formula, space group, system, theory, remark, result
CsSmSiS4, "P2_12_12_1, orthorhombic", "As at the Si position (As_{Si}), Δμ at the growth limit of lowest defect ΔHf", ML-r2SCAN+rVV10 with HSE06 band edges, further charges may be stable, formation energy with Fermi level in mid gap 0.86 eV
TaSe2/1L-Sb2Te3 junction, -, -, ML-r2SCAN+rVV10 with HSE06 band edges, this method failed a lab check, electron barrier 0.56 eV
amorphous Al51Sb49 oxide, -, -, ML-DFT (r2SCAN), a learned potential made the glass, formation energy -2.41 eV/atom
MgTi4, "Immm, orthorhombic", "one titanium and one magnesium atom with their lattice sites swapped, charge: 0", ML-DFT (r2SCAN), -, energy to exchange two nearby atoms 0.33 eV
Si0.4375Ge0.5625/Zn0.6875Cd0.3125S on GaAs(110), -, -, ML-HSE06 + spin-orbit coupling, this method failed a lab check, hole barrier from the first layer into the second 1.77 eV
Na4Li3U3V5O25, P-1, "(10-1) surface, from the bulk band edges", ML-DFT (r2SCAN), -, ionization potential 7.15 eV
Mo65Ta35 metallic glass (at.%), -, -, ML-DFT (r2SCAN), a learned potential made the glass, density 12.37 g/cm³
BaCu2ScTe4, "P2/m, monoclinic", (100)-oriented surface, an ML model of the study of adsorption in HSE06 (starting from r2SCAN's structures), -, adsorption energy of CO by HSE06 -0.43 eV
Tb2RhSc2, "C2/m, monoclinic", (001)-oriented surface, ML-DFT (r2SCAN), -, work function 3.01 eV
tetragonal CdSnAs2(110)/trigonal SiO2(10-10) heterointerface, -, -, ML-r2SCAN+rVV10 with HSE06 band edges, -, valence offset (film less substrate) 3.60 eV
ordered GaSnMo0.5W0.5S, "P-4m2, tetragonal", -, ML-DFT (r2SCAN), -, energy of formation -0.19 eV per atom
As4C2InO, Cm, -, ML-DFT (r2SCAN), -, estimated band gap 0.00 eV
Ca5Zn2Bi, "I4/mcm, tetragonal", -, ML-DFT (r2SCAN), -, plasma frequency 2.25 eV
Na4MgIn(PO4)3, "R3c, rhombohedral", -, ML-hybrid DFT (HSE06), -, electronic permittivity 2.50
Ag2ZrWO6, "R3, rhombohedral", -, ML-DFT (r2SCAN), -, electronic permittivity 5.79
ZnSnSbAs, Cc, "Pr on Zn's site, in the growth that favours it most", ML-r2SCAN+rVV10 with HSE06 band edges, further charges may be stable, formation energy with Fermi level in mid gap 2.42 eV
NaAlH4, "Pnma, orthorhombic", -, ML-DFT (r2SCAN), -, electronic permittivity 2.73
In6Si2O13, R-3, (11-23) surface, ML-DFT (r2SCAN), -, ionization potential 6.60 eV
Zr(0001)/1L-SnS2 junction, -, -, ML-r2SCAN+rVV10, -, unrelaxed work of separation 8.72 J/m²
largely disordered Pd3Nb on amorphous ZrO2, -, -, ML-DFT (r2SCAN), a learned potential made the glass; this method failed a lab check, effective work function 4.21 eV
La2Ni2Bi2O, P-4, -, ML-DFT (r2SCAN), -, energy of formation -1.28 eV per atom
V2CrSn2BiO12, C2/c, "(001) surface, from the bulk band edges", ML-r2SCAN+U, -, ionization potential 5.81 eV
"Ba0.5Ca0.5HfO3/Sr0.5Pb0.5SnO3 interface, strained to YAl0.25Lu0.75O3 (001)", -, -, an ML model of a dielectric-dependent hybrid + spin-orbit coupling, this method failed a lab check, electron barrier from the first layer into the second -1.78 eV
Ba3Ni2PdO9, P63/mmc, -, ML-r2SCAN+U and HSE06, -, electronic permittivity 5.45
"a-Y2O3–Nb2O5–La2O3–Al2O3 (44 mol% Y2O3, 34 mol% Nb2O5, 12 mol% La2O3, 10 mol% Al2O3)", -, -, ML-r2SCAN+rVV10, a learned potential made the glass, density 5.15 g/cm³
amorphous Si42Mg30Sc17Al11 oxide, -, -, ML-hybrid DFT (HSE06), a learned potential made the glass, estimated gap with tail states 5.54 eV
amorphous Si15Se61Te24, -, -, an ML model of a learned potential, -, density 4.14 g/cm³
AuAlWO6, "P-1, triclinic", -, ML-DFT (r2SCAN), -, bulk modulus 127 GPa
Ca3In2Ni6Au, "R3m, rhombohedral", -, ML-DFT (r2SCAN), -, plasma frequency 3.55 eV
Ra2Ba2O(O2)3, "P2/m, monoclinic", -, ML-r2SCAN+rVV10, -, hole mass 3.4 m_e
Pd5B2 on c-BN(001), -, -, ML-r2SCAN with HSE06 band edges, this method failed a lab check, electron barrier 3.02 eV
BaAu3GaS4, P4/nmm, "neutral Ba vacancy, Ba-rich", ML-r2SCAN+rVV10, -, defect formation energy 6.72 eV